Surrogate-model predictions

Crystal  Symmetry  Case  Method  Result
GaSb  -  Cu_Ga bound to a nearest-neighbour Ga vacancy [+1], zinc-blende  ML-predicted r2SCAN  hopping barrier for long-range diffusion 1.27 eV
zinc-blende BAs  -  vacancy-assisted Ge on B sites (with V_B) carrying total charge 0  ML-HSE06  migration enthalpy 4.07 eV
HfZrO4  Pc  interstitial Si diffusion, ordered ferroelectric, charge 0  ML-estimated HSE06  long-range migration barrier 1.24 eV
TiO2  P42/mnm  Hf migration by the interstitial mechanism, rutile, charge +2  ML-r2SCAN  energy barrier for diffusion (excluding formation) 1.73 eV
ZnO  P63mc  interstitial chromium diffusion, wurtzite, charge +2  ML-predicted r2SCAN  migration barrier 0.87 eV
Al2O3  -  diffusing Ni interstitials carrying total charge +1, θ-phase  ML-predicted r2SCAN  migration barrier 0.16 eV
C  Fd-3m  Fe on the C site paired with a C vacancy [-1], diamond-cubic  ML-r2SCAN  activation energy for migration 6.82 eV
AlAs  F-43m  migration of interstitial O, zinc-blende, charge -2  ML-estimated r2SCAN  kinetic barrier to long-range diffusion 2.04 eV
InGaZnO4  P2/m  Mn_i in charge state +1, ordered crystalline  surrogate HSE06  kinetic barrier to long-range diffusion 0.54 eV
TaN  P-6m2  Mg migration by the vacancy mechanism, WC-type, on N's site, paired with a vacancy of N  estimated r2SCAN  migration energy 4.66 eV
SiGe  F-43m  S migration by the interstitial mechanism, ordered zinc-blende, charge +1  ML-r2SCAN  migration barrier 1.51 eV
Si  Fd-3m  Sn hopping via vacancies, diamond-cubic, on Si's site, paired with a vacancy of Si, charge +1  surrogate r2SCAN  activation energy for migration 1.69 eV
In2O3  -  Pt interstitial in charge state 0, bixbyite  ML-r2SCAN  migration barrier 1.38 eV
CdTe  F-43m  S_Te–V_Te pair in charge state +1, zinc-blende  ML-HSE06  migration barrier 1.72 eV
GeO2  -  interstitially diffusing Pt [+4], rutile  ML-predicted r2SCAN  activation energy for migration 2.01 eV
Y2O3  Ia-3  F_int in the +1 charge state, bixbyite  ML-r2SCAN  activation energy for migration 1.91 eV